# Surrogate-model predictions (not first-principles results)

## β-(Al0.75In0.25)2O3/β-(In0.125Ga0.875)2O3 heterojunction, pseudomorphic on β-Al0.5Ga1.5O3(001)
an ML model of a dielectric-dependent hybrid + spin-orbit coupling results
remark: this method failed a lab check
barrier height for holes going from β-Al1.5In0.5O3 to β-In0.25Ga1.75O3: -0.26 eV

## LaScO3/KTaO3 heterojunction, pseudomorphic on La0.5Y0.5Ga0.5Sc0.5O3(001)
an ML model of a dielectric-dependent hybrid + spin-orbit coupling results
remark: this method failed a lab check
barrier height for holes going from LaScO3 to KTaO3: 0.22 eV

## BaHf0.75Ge0.25O3/LaGa0.5Sc0.5O3 heterojunction, pseudomorphic on SrTiO3(001)
an ML model of a dielectric-dependent hybrid + spin-orbit coupling results
remark: this method failed a lab check
barrier height for holes going from BaHf0.75Ge0.25O3 to LaGa0.5Sc0.5O3: -0.30 eV

## PbZr0.75Ti0.25O3/PbZrO3 heterojunction, pseudomorphic on Ba0.5Sr0.5ZrO3(001)
an ML model of a dielectric-dependent hybrid + spin-orbit coupling results
remark: this method failed a lab check
barrier height for holes going from PbZr0.75Ti0.25O3 to PbZrO3: 0.01 eV

## β-(Al0.75In0.25)2O3/β-AlIn0.5Ga0.5O3 heterojunction, pseudomorphic on β-Ga2O3(001)
an ML model of a dielectric-dependent hybrid + spin-orbit coupling results
remark: this method failed a lab check
barrier height for holes going from β-Al1.5In0.5O3 to β-AlIn0.5Ga0.5O3: -0.31 eV

## SrSnO3/Ba0.5Pb0.5TiO3 heterojunction, pseudomorphic on CaTiO3(001)
an ML model of a dielectric-dependent hybrid + spin-orbit coupling results
remark: this method failed a lab check
barrier height for holes going from SrSnO3 to Ba0.5Pb0.5TiO3: -1.93 eV

## YGaO3/Ba0.5Pb0.5SnO3 heterojunction, pseudomorphic on KNbO3(001)
an ML model of a dielectric-dependent hybrid + spin-orbit coupling results
remark: this method failed a lab check
barrier height for holes going from YGaO3 to Ba0.5Pb0.5SnO3: -0.22 eV

## NaSbO3/CaSnO3 on CaHfO3(001)
an ML model of a dielectric-dependent hybrid + spin-orbit coupling results
remark: this method failed a lab check
barrier height for holes going from NaSbO3 to CaSnO3: 0.12 eV

## β-(Al0.75In0.25)2O3/β-Al1.25In0.25Ga0.5O3 heterojunction, pseudomorphic on β-Ga2O3(010)
an ML model of a dielectric-dependent hybrid + spin-orbit coupling results
remark: this method failed a lab check
barrier height for holes going from β-Al1.5In0.5O3 to β-Al1.25In0.25Ga0.5O3: -0.10 eV

## La0.5Y0.5InO3/KTa0.5Nb0.5O3 on KTaO3(001)
an ML model of a dielectric-dependent hybrid + spin-orbit coupling results
remark: this method failed a lab check
barrier height for holes going from La0.5Y0.5InO3 to KTa0.5Nb0.5O3: 0.12 eV

## KNbO3/La0.5Bi0.5LuO3 on KTaO3(001)
an ML model of a dielectric-dependent hybrid + spin-orbit coupling results
remark: this method failed a lab check
barrier height for holes going from KNbO3 to La0.5Bi0.5LuO3: -1.01 eV

## Ba0.5Sr0.5TiO3/LaScO3 heterojunction, pseudomorphic on BaGeO3(001)
an ML model of a dielectric-dependent hybrid + spin-orbit coupling results
remark: this method failed a lab check
barrier height for holes going from Ba0.5Sr0.5TiO3 to LaScO3: 0.20 eV

## β-(In0.125Ga0.875)2O3/β-Al0.5In0.5GaO3 heterojunction, pseudomorphic on β-In0.5Ga1.5O3(010)
an ML model of a dielectric-dependent hybrid + spin-orbit coupling results
remark: this method failed a lab check
barrier height for holes going from β-In0.25Ga1.75O3 to β-Al0.5In0.5GaO3: -0.18 eV

## LaGa0.25In0.75O3/KNbO3 heterojunction, pseudomorphic on SrTiO3(001)
an ML model of a dielectric-dependent hybrid + spin-orbit coupling results
remark: this method failed a lab check
barrier height for holes going from LaGa0.25In0.75O3 to KNbO3: 0.26 eV

## β-Ga2O3/β-AlGaO3 on β-Al0.5In0.5GaO3(001)
an ML model of a dielectric-dependent hybrid + spin-orbit coupling results
remark: this method failed a lab check
barrier height for holes going from β-Ga2O3 to β-AlGaO3: 0.11 eV

## SrZr0.75Sn0.25O3/SrZr0.75Hf0.25O3 on Ba0.5Pb0.5Ti0.25Ge0.75O3(001)
an ML model of a dielectric-dependent hybrid + spin-orbit coupling results
remark: this method failed a lab check
barrier height for holes going from SrZr0.75Sn0.25O3 to SrZr0.75Hf0.25O3: -0.05 eV

## AgTaO3/BaSn0.25Ti0.75O3 heterojunction, pseudomorphic on BaZrO3(001)
an ML model of a dielectric-dependent hybrid + spin-orbit coupling results
remark: this method failed a lab check
barrier height for holes going from AgTaO3 to BaSn0.25Ti0.75O3: 0.43 eV

## β-Al0.5In0.25Ga1.25O3/β-Al0.5In0.5GaO3 heterojunction, pseudomorphic on β-Al0.25Ga1.75O3(001)
an ML model of a dielectric-dependent hybrid + spin-orbit coupling results
remark: this method failed a lab check
barrier height for holes going from β-Al0.5In0.25Ga1.25O3 to β-Al0.5In0.5GaO3: -0.18 eV

## KTaO3/PbHf0.5Ti0.5O3 heterojunction, pseudomorphic on AgTaO3(001)
an ML model of a dielectric-dependent hybrid + spin-orbit coupling results
remark: this method failed a lab check
barrier height for holes going from KTaO3 to PbHf0.5Ti0.5O3: -1.19 eV

## PbTiO3/PbHf0.25Ge0.75O3 heterojunction, pseudomorphic on KNbO3(001)
an ML model of a dielectric-dependent hybrid + spin-orbit coupling results
remark: this method failed a lab check
barrier height for holes going from PbTiO3 to PbHf0.25Ge0.75O3: 0.30 eV

## β-Al0.25In0.25Ga1.5O3/β-(In0.25Ga0.75)2O3 heterojunction, pseudomorphic on β-Ga2O3(001)
an ML model of a dielectric-dependent hybrid + spin-orbit coupling results
remark: this method failed a lab check
barrier height for holes going from β-Al0.25In0.25Ga1.5O3 to β-In0.5Ga1.5O3: -0.11 eV

## β-Al1.5In0.25Ga0.25O3/β-AlGaO3 heterojunction, pseudomorphic on β-Al0.75Ga1.25O3(001)
an ML model of a dielectric-dependent hybrid + spin-orbit coupling results
remark: this method failed a lab check
barrier height for holes going from β-Al1.5In0.25Ga0.25O3 to β-AlGaO3: -0.13 eV

## β-Al0.75In0.5Ga0.75O3/β-In0.25Ga1.75O3 on β-Al0.25Ga1.75O3(010)
an ML model of a dielectric-dependent hybrid + spin-orbit coupling results
remark: this method failed a lab check
barrier height for holes going from β-Al0.75In0.5Ga0.75O3 to β-In0.25Ga1.75O3: 0.09 eV

## LaAl0.75Lu0.25O3/La0.5Y0.5Ga0.25Sc0.75O3 heterojunction, pseudomorphic on K0.5Na0.5TaO3(001)
an ML model of a dielectric-dependent hybrid + spin-orbit coupling results
remark: this method failed a lab check
barrier height for holes going from LaAl0.75Lu0.25O3 to La0.5Y0.5Ga0.25Sc0.75O3: 0.20 eV